Neural-network predictions for real and hypothetical materials (not calculations)

ML-r2SCAN+rVV10 shifted to the HSE06 gap run on KPt2O3 in R-3m, rhombohedral finished: birefringence at 589 nm = 1.02
ML-DFT (r2SCAN) run on LiTeSbO6 in P-31c, trigonal, evaluated at temperature T = 300 K finished: tunnelling percent of conductivity = 4.9
ML-DFT (r2SCAN) run on Mg2HfZn2 in P4/mbm, tetragonal finished: wavelength (dip in reflectance) = 462 nm
ML-DFT (r2SCAN) run on K2NaMn3Sb3 in I-4m2 finished: magnon bandwidth = 78 meV
ML-DFT (r2SCAN) run on TaFeSi2 in P21/m, monoclinic finished: Debye temperature of the mean phonon frequency = 514 K
ML-r2SCAN+U run on Lu2Te2O7 in Fd-3m finished: Debye temperature = 430 K
ML-DFT (r2SCAN) run on PrZrVO6 in P-31m, trigonal finished: hydrostatic bulk modulus = 146 GPa
ML-DFT (r2SCAN) run on Al2Tl2NiSnF12 in P-1, triclinic finished: hole density of states mass = 9.5 m_e